Estimated by a model fitted to DFT

Task: estimate the ML-hybrid DFT (HSE06) result for a vacancy–nitrogen defect pair (V_O–N_i) in monoclinic HfO2 (P21/c).
Answer: E_bind (positive means attraction) for neutral pair from neutral constituents 3.41 eV